These calculated values have been blurred a little, so none is exact.

For a system consisting of substitutional Tl on Ge or Si sites at the Si0.5Ge0.5/Ge(001) interface (1.55×10¹⁴/cm²) (remark: the alloy is an ordered stand-in), the approximate r²SCAN site energy when replacing a host atom in the second germanium atomic layer, with the main interface site taken as zero is -0.05 eV.
Question: For Fm-3m TaC(100) on P-3m1 HfSe2(0001) (remark: this method failed a lab check: a barrier's change between two metals on one substrate), what is the electron injection barrier in approximate r2SCAN+rVV10 with HSE06 band edges? Answer: about 0.34 eV.
Applied to a Sn-for-Zn substitution neighboring an Al-for-Zn substitution in ZnO (zinc oxide), approximate HSE06 gives the binding energy for Fermi level at the valence band maximum (energy released on pairing) as -0.9 eV.
Within approximate HSE06 + spin-orbit coupling, the ΔΦBn for Ga in a void on the film side of the a-Ti0.50Si0.50/Si interface (wide sample 3, site 1, coordinated by 2 Ti and 6 Si) comes to 0.02 eV.
For reference, the approximate HSE06 migration energy (Em) for three-dimensional transport for B-vacancy-assisted migration of B-site Fe in zinc-blende boron arsenide (No. 216, -3 charge state, unpaired electrons: 1) (remark: If the spin changes on the way, to 3 unpaired electrons, the barrier in r2SCAN could be as low as 2.51 eV; In HSE06 the form with 3 unpaired electrons is 0.38 eV lower, and its own barrier is 2.86 eV; In r2SCAN, in the smaller cell, this record's own spin lies at only 2.30 eV at the highest saddle of the path with 3 unpaired electrons) is 2.6 eV.
For ScGe on ZnO(000-1) (remark: this method failed its lab check), we find the approximate r2SCAN with HSE06 band edges hole injection barrier to be about 2.70 eV.
This section concerns Mg replacing Al or Ga at the interface of AlN grown on GaN(0001) (2.85×10¹⁴/cm²), whose partition energy in AlN relative to GaN in approximate HSE06 is 0.05 eV.
The entry for tellurium substituted for nitrogen at the interface of Al0.25Ga0.75N grown on GaN(0001) (2.85×10¹⁴/cm²) records the approximate r²SCAN energy to transfer the dopant from the GaN interior to the interface as about 0.02 eV.
The approximate r2SCAN+rVV10 with HSE06 band edges functional places the conduction-band offset (CsGeI3 minus RuP2) for Pnnm RuP2(101) with a R3m CsGeI3(11-20) overlayer at about 0.30 eV.
The entry for Au interstitial migration in bixbyite scandium oxide (No. 206, -1 charge state) (remark: In r2SCAN a form with the displaced host atom further from the guest, or the host further rearranged, lies up to 0.8 eV below the lowest compact form) records the approximate HSE06 migration energy (Em) for three-dimensional transport as about 1.62 eV.
For Se incorporated on Ge or Si sites at the boundary between the Si0.5Ge0.5 layer and the underlying Si(001) (0.84×10¹⁴/cm²) (remark: the alloy is an ordered stand-in), we find the approximate r²SCAN segregation energy relative to bulk silicon to be 0.02 eV.
Within approximate r2SCAN (Ansatz, relaxing), the segregation energy normalized by the number of defects for the Co Σ11(113) GB with N segregated to interstitial site 1 in a 2× supercell comes to -0.39 eV.
Question: For a film of Fm-3m Pd(111) on Fddd TiGe2(111), what is the work of separation per unit area in approximate r2SCAN+rVV10? Answer: about 3.65 J/m².
